O6RaTa2 [Cmcm, No. 63] by ML-DFT-r2SCAN -> high-frequency dielectric constant ε∞ 4.6
Dy2O4Sr [Pnma, No. 62] by ML-DFT-HSE06 -> high-frequency dielectric constant ε∞ 3.7